Approximate values from a learned model for real and hypothetical materials.

With ML-r2SCAN and r2SCAN+rVV10, we obtain for ReLiNaBr₆ (No. 163) a high-frequency dielectric constant ε∞ of 3.9. With ML-r2SCAN+U and HSE06, we obtain for BaNi₃P₄O₁₄ (No. 14) a high-frequency dielectric constant ε∞ of 2.9. Calculations on CsRbTiIn2Te3Se5 (P-1) with ML-r2SCAN and r2SCAN+rVV10 yield a high-frequency dielectric constant ε∞ of 6.8. Calculations on Sr₂CuB₂O₆ (No. 14) with ML-r2SCAN and HSE06 yield a high-frequency dielectric constant ε∞ of 3.0. With ML-r²SCAN, we obtain for LiNpMn2S4 (Pnnm) a r2SCAN electronic dielectric constant of 7.0. Calculations on MnP₄O₁₁ (No. 14) with ML-r2SCAN+U and HSE06 yield a high-frequency dielectric constant ε∞ of 2.4. With ML-r²SCAN, we obtain for Mg2HfZrO6 (R3) a high-frequency dielectric constant ε∞ of 3.9. With ML-r²SCAN, we obtain for BeZnSe₂ (No. 33) a r2SCAN electronic dielectric constant of 6.0. Calculations on GaIn4As5 (Pmm2) with ML-HSE yield a high-frequency dielectric constant ε∞ of 12. With ML-HSE, we obtain for CrLa₂FeO₆ (No. 2) a high-frequency dielectric constant ε∞ of 5.2. With ML-r²SCAN, we obtain for RhPtNaO₄ (No. 59) a r2SCAN electronic dielectric constant of 6.1. Calculations on Ga₂MgC₂ (No. 164) with ML-r²SCAN yield a high-frequency dielectric constant ε∞ of 9. Calculations on Sr3Ga3Ge2SbO14 (P321) with ML-r²SCAN yield a high-frequency dielectric constant ε∞ of 3.3. With ML-r²SCAN, we obtain for Sr3Al3Ag4BiSe14 (I-4) a high-frequency dielectric constant ε∞ of 9. With ML-r2SCAN0, we obtain for KBa4(AsO4)3 (P63) a high-frequency dielectric constant ε∞ of 2.8. Calculations on Cd₂GeSiP₄ (No. 15) with ML-r²SCAN yield a high-frequency dielectric constant ε∞ of 10.